Note: every value here is a machine-learned estimate of the named method's result; none was calculated or measured. Some random noise has been added.

The ML-predicted HSE06 prediction for the complex binding energy for neutral pair from neutral constituents (positive means attraction) of a substitutional Y dopant paired with a substitutional P dopant (YSi–PSi) in Si-I is 2.3 eV.
[ML-predicted HSE06] The complex binding energy for neutral pair from neutral constituents (positive = bound) for a vanadium dopant on a Si site neighboring Ru at an interstitial site in zinc-blende Si0.5Ge0.5 (ordered alloy) is about 1.7 eV.
ML-predicted HSE06 puts the total binding energy for a vacancy with one P and one Zn on neighbouring lattice sites in diamond-cubic Ge (Fd-3m) (remark: all defects neutral) at about 2.4 eV.
In ML-predicted HSE06, the E_bind for neutral defects (> 0 is attractive) associated with a substitutional Na impurity complexed with an interstitial Na atom in Si (elemental silicon) is 2.3 eV.
ML-predicted HSE06 puts the interstitial binding energy (relative to the existing neutral cluster and a distant neutral interstitial, positive if bound) for an interstitial Na atom held at the P2V complex in α-germanium at 2.07 eV.
Going by ML-predicted HSE06, the binding energy Eb (positive means attraction) for neutral defects for the tungsten interstitial complexed with substitutional titanium in diamond-cubic germanium should be about 1.7 eV.
The ML-predicted HSE06 data give the capture energy (drop in energy on adding one neutral interstitial to the neutral cluster) for the complex formed when the Ru interstitial joins the vacancy-dopant cluster Te3V in α-Ge as about 1.4 eV.
Within ML-predicted HSE06, the binding energy of the complex for neutral pair from neutral constituents (positive if bound) for interstitial Cu next to interstitial Na in zinc-blende SiGe (F-43m, an ordered alloy) comes to 0.83 eV.
System: a Na_i-v_Ge pair in zinc-blende SiGe (F-43m, an ordered alloy); functional: ML-predicted HSE06; pair binding energy for neutral pair from neutral constituents (positive if bound): 1.28 eV.
The table lists the ML-predicted HSE06 Eb (neutral pair from neutral constituents, positive = bound) for the O(Ge)-Zn(Ge) complex in diamond-cubic Ge as 1.3 eV.
Within the ML-predicted HSE06 approximation, the pairing energy for neutral defects (positive means attraction) for a phosphorus atom occupying a silicon lattice site neighboring tungsten in an interstitial position in zinc-blende SiGe (ordered alloy phase) takes the value -0.1 eV.
Within the ML-predicted HSE06 approximation, the stepwise interstitial binding energy for the defect in diamond-cubic Ge (Fd-3m) made by adding interstitial Ag to a vacant site bordered by two Mg in substitutional positions (remark: all defects neutral) takes the value 2.6 eV.
